Approximate values: calculated results with some random noise added.

For a pair made of the oxygen vacancy and the hydrogen interstitial (V_O–Hᵢ) in tetragonal SrTiO₃ (No. 140) (remark: sensitive to the host's soft mode; the perfect host can distort, which the reference lacks; the atom fills the vacancy), the association energy ((V_O-Hᵢ)⁺ formed from V_O²⁺ + Hᵢ⁺ + 2 e⁻, energy released on pairing) expected from approximate HSE06 is 1.89 eV.
The upper bound on the 3D migration barrier obtained with approximate r2SCAN for Al migration by the vacancy mechanism in NiSi (Pnma, orthorhombic, on Ni's site, paired with a vacancy of Ni) is about 2.98 eV.
Approximate r2SCAN 3D migration energy barrier Em for diffusion of the Cu_Cd-V_Cd complex in zinc-blende CdTe (-3 charge state) (remark: The guest and the vacancy have formal charges of one sign, so they may repel, and be kept together only by the definition): about 1.1 eV.
We consider a Mo₃Ga/HfO₂ stack (remark: a learned potential made the glass), for which the approximate r2SCAN unrelaxed interfacial separation energy per unit area is 1.7 J/m2.
For a system consisting of migration of the copper interstitial in θ-Al₂O₃ (+1 charge state), the approximate r2SCAN upper bound on the 3D migration barrier is about 2.6 eV.
Density functional theory with approximate PBE0 puts the (+/0) CTL above the VBM for a pair made of oxygen-site carbon and oxygen-site nitrogen (C_O–N_O) in α-Al₂O₃ at about 3.62 eV.
Approximate r2SCAN puts the free energy change per solute atom on segregation from the bulk to grain boundaries for Si in Au at 750 K at -0.72 eV.
The short answer is that the approximate HSE06 segregation energy from bulk Ge for P in place of Ge at the interface of GaAs on Ge(001) (1.55×10¹⁴ per cm²) is about -0.2 eV.
Approximate r²SCAN+rVV10 with HSE06 band edges predicts the CBO (film relative to the substrate) for P-3m1 La2O3(0001) on F-43m AlAs(111)A to be -0.08 eV.
The short answer is that the approximate r2SCAN solute segregation energy at the strongest trapping site for rhenium in copper at 650 K is -0.01 eV.
